Machine-learning estimates for real and hypothetical materials (not first-principles results)

With ML-HSE06+SOC, we obtain for the interface of Ga₀.₄₃₇₅In₀.₅₆₂₅As with GaP₀.₄₃₇₅As₀.₅₆₂₅, pseudomorphic on GaAs(110) (remark: this method failed a lab check) a CBO (GaAs₀.₅₆₂₅P₀.₄₃₇₅ relative to In₀.₅₆₂₅Ga₀.₄₃₇₅As) of 0.48 eV.

Calculations on the interface of Ga₀.₆₈₇₅In₀.₃₁₂₅As with Zn₀.₈₁₂₅Mg₀.₁₈₇₅S₀.₁₂₅Se₀.₈₇₅, pseudomorphic on GaAs(001) with ML-HSE06+SOC (remark: this method failed a lab check) yield a CBO (Zn₀.₈₁₂₅Mg₀.₁₈₇₅S₀.₁₂₅Se₀.₈₇₅ relative to In₀.₃₁₂₅Ga₀.₆₈₇₅As) of 0.45 eV.

With ML-HSE06+SOC, we obtain for In0.125Al0.25Ga0.625As/Al0.25Ga0.75As on GaAs(001) (remark: this method failed a lab check) a CBO (Al₀.₂₅Ga₀.₇₅As relative to In₀.₁₂₅Al₀.₂₅Ga₀.₆₂₅As) of 0.09 eV.

With ML-HSE06+SOC, we obtain for the interface of In₀.₈₁₂₅Al₀.₁₈₇₅As₀.₅P₀.₅ with GaSb₀.₄₃₇₅As₀.₅₆₂₅, pseudomorphic on InAs(001) (remark: this method failed a lab check) a CBO (GaAs₀.₅₆₂₅Sb₀.₄₃₇₅ relative to In₀.₈₁₂₅Al₀.₁₈₇₅As₀.₅P₀.₅) of -0.05 eV.

With ML-HSE06+SOC, we obtain for the interface of In₀.₁₂₅Al₀.₁₈₇₅Ga₀.₆₈₇₅As with Pt, pseudomorphic on In₀.₃₁₂₅Al₀.₆₈₇₅As(110) (remark: this method failed a lab check) a CBO (Pt relative to In₀.₁₂₅Al₀.₁₈₇₅Ga₀.₆₈₇₅As) of -0.10 eV.

Calculations on the interface of GaP with Ga₀.₀₆₂₅Al₀.₉₃₇₅As, pseudomorphic on InP(001) with ML-HSE06+SOC (remark: this method failed a lab check) yield a CBO (Al₀.₉₃₇₅Ga₀.₀₆₂₅As relative to GaP) of 0.27 eV.

Calculations on Al0.75Ga0.25Sb/In0.8125Al0.1875As on GaSb(001) with ML-HSE06+SOC (remark: this method failed a lab check) yield a CBO (In₀.₈₁₂₅Al₀.₁₈₇₅As relative to Al₀.₇₅Ga₀.₂₅Sb) of -1.16 eV.

Calculations on GaSb/Al0.9375Ga0.0625As0.125Sb0.875 on AlAs0.625Sb0.375(001) with ML-HSE06+SOC (remark: this method failed a lab check) yield a CBO (Al₀.₉₃₇₅Ga₀.₀₆₂₅As₀.₁₂₅Sb₀.₈₇₅ relative to GaSb) of -0.08 eV.

Calculations on the interface of Ga₀.₈₁₂₅In₀.₁₈₇₅N with Ga₀.₉₃₇₅In₀.₀₆₂₅N, pseudomorphic on GaN(0001) with ML-HSE06+SOC (remark: this method failed a lab check) yield a CBO (In₀.₀₆₂₅Ga₀.₉₃₇₅N relative to In₀.₁₈₇₅Ga₀.₈₁₂₅N) of 0.35 eV.

Calculations on Hg0.375Cd0.125Mg0.5Te/CdSe0.3125Te0.6875 on GaSb(001) with ML-HSE06+SOC (remark: this method failed a lab check) yield a CBO (CdSe₀.₃₁₂₅Te₀.₆₈₇₅ relative to Hg₀.₃₇₅Cd₀.₁₂₅Mg₀.₅Te) of -0.27 eV.

Calculations on In0.5625Ga0.4375As/InP on In0.375Al0.625Sb(110) with ML-HSE06+SOC (remark: this method failed a lab check) yield a CBO (InP relative to In₀.₅₆₂₅Ga₀.₄₃₇₅As) of 0.40 eV.

Calculations on the interface of Al₀.₅₆₂₅In₀.₄₃₇₅As with Ga₀.₅₆₂₅In₀.₄₃₇₅Sb, pseudomorphic on In₀.₀₆₂₅Ga₀.₉₃₇₅Sb(001) with ML-HSE06+SOC (remark: this method failed a lab check) yield a CBO (In₀.₄₃₇₅Ga₀.₅₆₂₅Sb relative to In₀.₄₃₇₅Al₀.₅₆₂₅As) of 0.16 eV.